ML-r²SCAN gives Ag2CdSiSe4 (Cmm2) a κ_L (avg., isotopically pure, 300 K, r2SCAN-BTE) of 0.4 W/m·K.